README: all listed values are machine-learned estimates of what the stated method would give and should not be cited as calculations or measurements. Some random noise has been added.

The ML-predicted HSE06 value of the binding energy for neutral defects (positive if bound) for Br on Si's site next to S on Ge's site in zinc-blende SiGe (F-43m, an ordered alloy) is 2.39 eV.
The ML-predicted HSE06 interstitial-to-cluster binding energy for F at an interstitial site added to the N3V complex in diamond cubic Si (Fd-3m) (remark: all defects neutral) is 3.66 eV.
ML-predicted HSE06 predicts the total binding energy for a cluster of one Sn and one Si substituted next to a vacancy in diamond-cubic germanium (remark: all defects neutral) to be 1.0 eV.
Estimated binding energy (positive if they attract) (between neutral defects) for a Ni–Cu defect pair (Ni_i–Cu_i) in zinc-blende SiGe (F-43m, no. 216, an ordered alloy) (ML-predicted HSE06): about 0.50 eV.
The entry for Ag on Ge's site next to Au on Si's site in zinc-blende SiGe (F-43m, an ordered alloy) records the ML-predicted HSE06 binding energy (positive if they attract) (between neutral defects) as 0.8 eV.
